{"formula": "(11-26)-oriented Zn7Be8PdS16 surface", "sg": "No. 166", "xc": "ML-r²SCAN", "ionisation energy [eV]": 5.62}
{"formula": "(10-1)-oriented Ca5Sn4 surface", "sg": "No. 12", "xc": "ML-r²SCAN", "E_ads(F) from r2SCAN [eV]": -2.71}
{"formula": "In0.5Al0.125Ga0.375Sb/InxGa1−xSb (x = 0.625) interface grown on InP(001)", "xc": "ML-HSE06 + spin-orbit coupling", "remark": "this method failed a lab check", "valence band offset Ev(In0.5Al0.125Ga0.375Sb) − Ev(In0.625Ga0.375Sb) [eV]": -0.09}
{"formula": "Al0.72B0.22Ta0.06 metallic glass", "xc": "ML-r²SCAN", "remark": "a learned potential made the glass", "energy of formation ΔEf [eV per atom]": 0.07}
{"formula": "Mg17Sc35Al8Pd12", "sg": "No. 221", "xc": "ML-r²SCAN", "plasma energy [eV]": 1.70}
{"formula": "Ta6Cd3MoS18O3", "sg": "No. 5", "case": "temperature: 300 K", "xc": "ML-r²SCAN", "lattice thermal conductivity κ_pure of isotopically pure material [W/mK]": 3.18}
{"formula": "a-Te-As (40 at.% As, balance Te)", "xc": "ML-r2SCAN+rVV10", "remark": "a learned potential made the glass", "modulus of elasticity in tension [GPa]": 19.4}
{"formula": "Ag2CeTeO6", "sg": "No. 148", "xc": "ML-r²SCAN", "effective hole mass [m_e]": 3.9}
{"formula": "NaGeB3", "sg": "No. 205", "xc": "ML-HSE", "high-frequency dielectric constant": 7.07}
{"formula": "Mg3VGa2O7", "sg": "No. 1", "xc": "ML-r²SCAN", "mean linear CTE at room temperature [ppm/°C]": 7.9}
{"formula": "SrAgTe2", "sg": "No. 139", "xc": "ML-r²SCAN", "ΔHf [eV per atom]": -1.00}
{"formula": "amorphous zirconium silicon tantalum tungsten oxynitride (Zr0.41Si0.38Ta0.17W0.04O0.997N0.752)", "xc": "ML-r²SCAN", "remark": "a learned potential made the glass", "total dielectric constant (electronic + ionic)": 17.7}